The numbers that follow are not calculations or measurements: all are machine-learned estimates of what the specified method would give. Some random noise has been added.

Density functional theory with surrogate HSE06 hybrid DFT puts the pair binding energy (isolated defects minus complex) for neutral pair from neutral constituents for P at the Se position paired with Te at the Se position in zinc-blende ZnSe at 0.7 eV.
The surrogate HSE06 hybrid DFT result for the binding energy E$_b$ (neutral pair from neutral constituents, energy cost of separating the pair) of La on In's site next to interstitial Cu in bixbyite In2O3 (Ia-3) is 0.72 eV.
The value we adopt for the surrogate HSE06 hybrid DFT E_bind (neutral pair from neutral constituents, energy released on pairing) of the chlorine-chromium pair (Cl_C–Crᵢ) in 4H-SiC is about 1.7 eV.
The surrogate HSE06 hybrid DFT data give the association energy (> 0 is attractive) for neutral defects for a copper interstitial defect paired with a lithium interstitial defect in aluminum arsenide (AlAs) as 0.58 eV.
For the pairing energy (positive = bound) for neutral pair from neutral constituents for a defect pair of the Hf interstitial and a Se-for-N substitution in hexagonal BN, the surrogate HSE06 hybrid DFT value is 1.0 eV.
The surrogate HSE06 hybrid DFT data give the binding energy of the complex (energy cost of separating the pair) for neutral defects for V_O-Ni_Mg in MgO as about 1.7 eV.
For reference, the surrogate HSE06 hybrid DFT binding energy (positive = bound) for neutral pair from neutral constituents for Hf at an interstitial site next to a Co substitutional on Ge (Hf_{i}–Co_{Ge}) in quartz-type germania is about 5.27 eV.
The table lists the surrogate HSE06 hybrid DFT binding energy (positive if they attract) (between neutral defects) for a bismuth atom occupying an arsenic lattice site next to a bismuth atom occupying an arsenic lattice site in zincblende gallium monoarsenide (No. 216) as 0.10 eV.
Using surrogate HSE06 hybrid DFT, we find that the binding energy (positive if they attract) (between neutral defects) for a lithium–platinum defect pair (Liᵢ–Ptᵢ) in rutile titanium(IV) oxide (P4₂/mnm) is 0.71 eV.
Entry for the (Ag_{i}–As_{O}) defect complex in HfZrO4 (HZO) (#7, alloy in an ordered configuration): surrogate HSE06 hybrid DFT binding energy Eb (neutral defects, > 0 is attractive) = about 2.99 eV.
Applied to the (Hf$_\text{i}$–Si$_\text{As}$) defect complex in cubic BAs, surrogate HSE06 hybrid DFT gives the E$_{b}$ for neutral defects (isolated defects minus complex) as 2.2 eV.
Within surrogate HSE06 hybrid DFT, the pair binding energy for neutral defects (positive if bound) for a complex of Hf substituting for Al and a Sc interstitial defect in 2H-AlN comes to about -0.02 eV.
For a pair made of an interstitial lithium atom and an interstitial scandium atom in InGaZnO$_{4}$ (indium gallium zinc oxide) (P2/m, monoclinic, an ordered alloy), the complex binding energy (energy released on pairing) for neutral defects expected from surrogate HSE06 hybrid DFT is 0.00 eV.
The surrogate HSE06 hybrid DFT complex binding energy (isolated defects minus complex) for neutral defects for H on O's site next to interstitial Al in alpha-SnO (P4/nmm) is 0.6 eV.
The entry for interstitial F next to interstitial Ti in C (Fd-3m) records the surrogate HSE06 hybrid DFT binding energy of the complex (positive = bound) for neutral pair from neutral constituents as 5.2 eV.
We consider the carbon–magnesium complex (C_S–Mg_W) in 2H-WS2 (P63/mmc), for which the surrogate HSE06 hybrid DFT Eb for neutral defects (positive if bound) is 0.5 eV.
